Machine-learning estimates, not calculations

ML-predicted r²SCAN+rVV10 predicts that a rhombohedral Y2C(0001)/cubic Pt(100) junction has a work of interfacial separation of 4.88 J/m^2. ML-predicted r²SCAN+rVV10 gives a cubic ScSe(100)/tetragonal Y2BiO2(001) junction a work of interfacial separation of 1.41 J/m^2. ML-predicted r²SCAN+rVV10 predicts that P63mc CdS(0001)A on P-3m1 CaCd2P2(0001) has a work of interfacial separation of 0.74 J/m^2. ML-predicted r²SCAN+rVV10 predicts that a hexagonal WB2(0001)/tetragonal Nb3Si(110) junction has a work of interfacial separation of 6.33 J/m^2. ML-predicted r²SCAN+rVV10 predicts that Fm-3m Ni(100) on P-3m1 Ge2As2Te5(0001) (remark: this method failed a lab check: work of separation) has a work of interfacial separation of 1.9 J/m^2. ML-predicted r²SCAN+rVV10 gives a cubic C(110)/monoclinic ScTaO4(110) junction a work of interfacial separation of 1.08 J/m^2. ML-predicted r²SCAN+rVV10 gives a cubic ZnAl2S4(111)/hexagonal CaAgP(10-10) junction a work of interfacial separation of 1.57 J/m^2. ML-predicted r²SCAN+rVV10 predicts that a cubic Fe(100)/cubic SrS(100) junction (remark: this method failed a lab check: work of separation) has a work of interfacial separation of 0.86 J/m^2. ML-predicted r²SCAN+rVV10 gives an orthorhombic V2MoO8(010)/hexagonal CdS(10-10) junction a work of interfacial separation of 0.76 J/m^2. ML-predicted r²SCAN+rVV10 gives a cubic V3Si(110)/cubic Pt(111) junction a work of interfacial separation of 6.05 J/m^2. ML-predicted r²SCAN+rVV10 gives a tetragonal MnPd(101)/tetragonal Ag2ZnSnS4(001) junction (remark: this method failed a lab check: work of separation) a work of interfacial separation of 1.61 J/m^2. ML-predicted r²SCAN+rVV10 gives P42/n Nb3Si(100) on Fd-3m Y2Ti2O7(100) (remark: this method failed a lab check: work of separation) a work of interfacial separation of 1.78 J/m^2. ML-predicted r²SCAN+rVV10 predicts that a cubic LaMg3(100)/tetragonal Ta2B(001) junction has a work of interfacial separation of 2.52 J/m^2. ML-predicted r²SCAN+rVV10 predicts that Fd-3m MgAl2O4(100) on I4/mmm Sr2TiO4(001) has a work of interfacial separation of 1.79 J/m^2. ML-predicted r²SCAN+rVV10 predicts that a cubic ZrRu(111)/rhombohedral RbDyO2(10-14) junction (remark: this method failed a lab check: work of separation) has a work of interfacial separation of 1.62 J/m^2. ML-predicted r²SCAN+rVV10 gives the interface between Sr(001) and CoSi(001) (FeSi structure) (remark: this method has passed no lab check, and failed one on pairs that react) a work of separation (WoS) of 2.08 J/m^2. ML-predicted r²SCAN+rVV10 predicts that a cubic CoAl(110)/orthorhombic Cr3C(010) junction has a work of interfacial separation of 4.92 J/m^2. ML-predicted r²SCAN+rVV10 predicts that a hexagonal AlTi4N3(0001)/cubic Pd13Te3(111) junction has a work of interfacial separation of 4.35 J/m^2. ML-predicted r²SCAN+rVV10 predicts that a tetragonal ZrO2(001)/rhombohedral Bi2Se3(0001) junction has a work of interfacial separation of 0.27 J/m^2. ML-predicted r²SCAN+rVV10 predicts that Pm-3m FeCo(110) on Pnma Sb2Se3(101) (remark: this method failed a lab check: work of separation) has a work of interfacial separation of 2.21 J/m^2. ML-predicted r²SCAN+rVV10 gives the interface between Sb(0001) and B-ended ReB2(0001) (rhenium diboride structure) (remark: this method has passed no lab check, and failed one on pairs that react) a work of separation (WoS) of 0.47 J/m^2. ML-predicted r²SCAN+rVV10 predicts that Fd-3m PrPt2(111) on P4/mmm TiAlN2(001) [rock salt (100)] has a work of interfacial separation of 2.22 J/m^2. ML-predicted r²SCAN+rVV10 gives P42/mnm RuO2(101) on P6/mmm TaB2(0001) a work of interfacial separation of 5.01 J/m^2. ML-predicted r²SCAN+rVV10 predicts that a hexagonal Lu(0001)/cubic ScB12(111) junction has a work of interfacial separation of 5.27 J/m^2. ML-predicted r²SCAN+rVV10 predicts that an orthorhombic SrZnO2(001)/hexagonal CuScO2(10-10) junction has a work of interfacial separation of 2.04 J/m^2. ML-predicted r²SCAN+rVV10 predicts that an orthorhombic RuSb2(110)/rhombohedral TlSbTe2(10-14) junction has a work of interfacial separation of 0.66 J/m^2. ML-predicted r²SCAN+rVV10 predicts that Cmcm YSi(111) on P6/mmm VB2(10-12) has a work of interfacial separation of 2.87 J/m^2. ML-predicted r²SCAN+rVV10 predicts that a monoclinic InNbO4(010)/rhombohedral RbTmO2(10-14) junction has a work of interfacial separation of 1 J/m^2. ML-predicted r²SCAN+rVV10 gives an orthorhombic TiB(101)/cubic RbI(110) junction (remark: this method failed a lab check: work of separation) a work of interfacial separation of 1.02 J/m^2. ML-predicted r²SCAN+rVV10 gives a tetragonal TiSb2(101)/orthorhombic ThSe2(100) junction (remark: this method failed a lab check: work of separation) a work of interfacial separation of 0.9 J/m^2. ML-predicted r²SCAN+rVV10 gives a tetragonal Na4OI2(001)/cubic MgS(100) junction a work of interfacial separation of 0.24 J/m^2. ML-predicted r²SCAN+rVV10 predicts that a cubic TbHg(110)/monoclinic InNbO4(010) junction (remark: this method failed a lab check: work of separation) has a work of interfacial separation of 2.36 J/m^2.